Compound; Symmetry; Method; Result
AgSn2Bi3; R3m; ML-r2SCAN+rVV10; universal anisotropy index A^U 2.35
Sr2MgAlN3; #8; ML-HSE06; estimated energy gap including spin-orbit interaction 2.75 eV
Y4Zn4Ga3Cu4; #8; ML-r2SCAN; interband ε_2 at 3 eV 12.5
BaSrCa3NiSb2; #160; ML-r2SCAN; interband ε_2 at 1 eV 10.2
TiNbRh2; I4/mmm; ML-r2SCAN; interband ε_2 at 1.5 eV 32.3
Hf3Cr9BiAs2Pd4; #189; ML-r2SCAN; density of states at the Fermi level 0.411 per eV per atom
Si2TiIn; #123; ML-r2SCAN; T_Debye 401 K
Pd2SnSe3; #164; ML-r2SCAN; SOC-corrected cohesive energy 3.49 eV atom⁻¹
NiSc2SiO6; #146; ML-r2SCAN+U; E(VB) − E(VB−1) in the spin channel of the valence-band maximum 0.009 eV
Y16Ni4Ir9Rh3; #166; ML-r2SCAN; interband ε_2 at 2 eV 10.7
LaEr3Ta3Au2; #160; ML-r2SCAN; Poisson's ratio ν 0.333
Lu15Tl9GaIrPdPt; #6; ML-r2SCAN; reflectance at a wavelength of 450 nm 48.2 %
Ta6VW; #139; ML-r2SCAN; crystallographic density D_x 15.9 g/cm³
C6H18FeN4Se3Sn; P-1; ML-r2SCAN+rVV10 shifted to the HSE06 gap; birefringence (λ = 589 nm) 0.162
Sr3Pt2P4; #12; ML-r2SCAN; spectral extent of optical hyperbolicity 0.411 eV
Rh2MoCu; #123; ML-r2SCAN; interband ε_2 at 2 eV 35.0